2L-HfS2; ML-r²SCAN+rVV10 (remark: this method failed a lab check); work of separation: 0.273 J/m^2
Nb3Au(111)/InSe(0001) [P6_3/mmc]; ML-r²SCAN+rVV10 (remark: this method failed a lab check); work of separation: 2.07 J/m^2